crystal  theory  density [g/cm³]
amorphous Ge20Si17As8Se55  an ML model of a learned potential  3.85
a-As–Te–S (35 at.% As, 13 at.% Te and 52 at.% S)  an ML model of a learned potential  3.48